Within ML-r2SCAN with HSE06's shift, non-crystalline Pb-doped TeO2 (23 cation % Pb) (remark: a learned potential made the glass; this method failed a lab check) is found to have a predicted optical gap E_opt from Tauc extrapolation of 3.57 eV.